trigonal HgCdTe2 in P3m1, trigonal, Cd-site Li
functional: ML-r2SCAN+rVV10 with HSE06 band edges
remark: further charges may be stable
acceptor level (−/0) above Ev: 0.03 eV

cubic PtIn6Ge2O9 in Fm-3m, cubic, Pt-site Pm
functional: ML-HSE06
remark: further charges may be stable; 4f levels left out
acceptor level (−/0) above Ev: 1.86 eV

tetragonal ZnAl2Po4 in I-4, tetragonal, Zn-site vanadium
functional: ML-HSE06
remark: further charges may be stable
acceptor level (−/0) above Ev: 1.49 eV

orthorhombic SrGa2SeS3 in Fddd, orthorhombic, S vacancy
functional: ML-r2SCAN with HSE06 band edges
remark: further charges may be stable
acceptor level (−/0) above Ev: 2.91 eV

orthorhombic SnO2 in Pbcn, orthorhombic, O-site N
functional: ML-r2SCAN with HSE06 band edges
remark: further charges may be stable
acceptor level (−/0) above Ev: 2.83 eV

orthorhombic Ag2ZnO4 in Fddd, orthorhombic, O-site N
functional: ML-HSE06
remark: further charges may be stable
acceptor level (−/0) above Ev: 1.79 eV

CaIn2O4 in Cmcm, Ca on In's site
functional: ML-r2SCAN with HSE06 band edges
remark: further charges may be stable
acceptor level (−/0) above Ev: 0.98 eV

BaCO3 in Pnma, N on O's site
functional: ML-r2SCAN with HSE06 band edges
remark: further charges may be stable
acceptor level (−/0) above Ev: 3.13 eV

GaVO4 in Cmcm, Mg on Ga's site
functional: ML-HSE06
remark: further charges may be stable
acceptor level (−/0) above Ev: 0.50 eV

monoclinic BiIn2GaS6 in P2_1/m, monoclinic, Ga-site Ni
functional: ML-HSE06
remark: further charges may be stable
acceptor level (−/0) above Ev: 0.53 eV

orthorhombic Mg2ZnSeS2 in Cmc2_1, orthorhombic, S-site Br
functional: ML-DD-RSH-CAM
remark: further charges may be stable
acceptor level (−/0) above Ev: 4.45 eV

orthorhombic PtSiSb in Pbca, orthorhombic, Sb-site O
functional: ML-r2SCAN with HSE06 band edges
remark: further charges may be stable
acceptor level (−/0) above Ev: 0.11 eV

CuAlS2 in I-42d, Ho on Cu's site
functional: ML-HSE06
remark: further charges may be stable; 4f levels left out
acceptor level (−/0) above Ev: 2.78 eV

SrLa2GeO5 in P1, interstitial O
functional: ML-r2SCAN with HSE06 band edges
remark: further charges may be stable
acceptor level (−/0) above Ev: 1.10 eV

rhombohedral LiNbO2 in R3m, rhombohedral, O-site N
functional: ML-HSE06
remark: further charges may be stable
acceptor level (−/0) above Ev: 0.09 eV

hexagonal MoSeS in P-6m2, hexagonal, Se-on-Mo antisite
functional: ML-DD-RSH-CAM
remark: further charges may be stable
acceptor level (−/0) above Ev: 0.81 eV

orthorhombic MgSnN2 in Pna2_1, orthorhombic, N-site Ga
functional: ML-r2SCAN with HSE06 band edges
remark: further charges may be stable
acceptor level (−/0) above Ev: 2.37 eV

monoclinic W2SeS3 in Pm, monoclinic, S-site Br
functional: ML-HSE06
remark: further charges may be stable
acceptor level (−/0) above Ev: 1.49 eV

CaSi2O5 in P-1, F on O's site
functional: ML-r2SCAN with HSE06 band edges
remark: further charges may be stable
acceptor level (−/0) above Ev: 5.50 eV

hexagonal BeHfN2 in P6_3/mmc, hexagonal, N-site S
functional: ML-HSE06
remark: further charges may be stable
acceptor level (−/0) above Ev: 2.72 eV

trigonal Ba2Li5AsP3 in P-3m1, trigonal, P vacancy
functional: ML-r2SCAN with HSE06 band edges
remark: further charges may be stable
acceptor level (−/0) above Ev: 0.87 eV

cubic GaAs in F-43m, cubic, As-site O
functional: ML-HSE06
remark: further charges may be stable
acceptor level (−/0) above Ev: 1.05 eV

monoclinic SrZn3Ge2C2N8 in P2_1, monoclinic, C-site Al
functional: ML-HSE06
remark: further charges may be stable
acceptor level (−/0) above Ev: 1.04 eV

trigonal KHf2SbSe6 in P-31m, trigonal, Se vacancy
functional: ML-HSE06
remark: further charges may be stable
acceptor level (−/0) above Ev: 1.61 eV

orthorhombic SrO2 in Pnma, orthorhombic, O-site N
functional: ML-HSE06
remark: further charges may be stable
acceptor level (−/0) above Ev: 3.14 eV

MgGa2C2 in Cm, Mg vacancy
functional: ML-HSE06
remark: further charges may be stable
acceptor level (−/0) above Ev: 0.14 eV

tetragonal CdIn2SnP4 in I-42m, tetragonal, Cd-on-In antisite
functional: ML-HSE06
remark: further charges may be stable
acceptor level (−/0) above Ev: 0.03 eV

Au2O(SO3)2 in Pba2, interstitial H
functional: ML-r2SCAN+rVV10 with HSE06 band edges
remark: further charges may be stable
acceptor level (−/0) above Ev: 2.31 eV

monoclinic Cu2PO3F in C2/c, monoclinic, O-site N
functional: ML-r2SCAN with HSE06 band edges
remark: further charges may be stable
acceptor level (−/0) above Ev: 1.32 eV

triclinic Si2Ag5Ge2BiO12 in P1, triclinic, Ge-site Fe
functional: ML-r2SCAN with HSE06 band edges
remark: further charges may be stable
acceptor level (−/0) above Ev: 1.25 eV

orthorhombic Er2HfS5 in Pnma, orthorhombic, Hf-site Si
functional: ML-r2SCAN with HSE06 band edges
remark: further charges may be stable; 4f levels left out
acceptor level (−/0) above Ev: 2.02 eV

PNF2 in Cmc21, F vacancy
functional: ML-DD-RSH-CAM
remark: further charges may be stable
acceptor level (−/0) above Ev: 5.97 eV